crystal; symmetry; functional; remark; result
glassy 25.3In2O3-34.2SnO2-28.8ZnO-11.6Al2O3 (mol%); -; ML-r2SCAN with HSE06's shift; "a learned potential made the glass; this method failed a lab check"; refractive index n at λ = 633 nm 2.019
Ra2BiAlTe5; P1; ML-r2SCAN+rVV10; -; theoretical minimum κL 0.264 W m⁻¹ K⁻¹
Cs4O12Zr5; P-3m1, no. 164; ML-r2SCAN shifted to the HSE06 gap; -; n (E ∥ c, λ = 589 nm) 1.95
Ga2Ir4MgNi; P4/mmm, no. 123; ML-DFT (r2SCAN); -; daylight transmittance of a 10 nm film 19.7 %
Cl6Cs3InNa2; C2/m, no. 12; ML-DFT (r2SCAN); -; r2SCAN band gap before spin-orbit correction 3.47 eV
N3PSr2; Cmce, no. 64; ML-DFT (r2SCAN); -; n_max − n_min 0.059
Ba2InNbO6; P21, no. 4; ML-DFT (r2SCAN); -; zero-point energy correction 53.4 meV per atom
BCo6Pt2; Fm-3m, no. 225; ML-DFT (r2SCAN); -; R at λ = 633 nm 64.7 %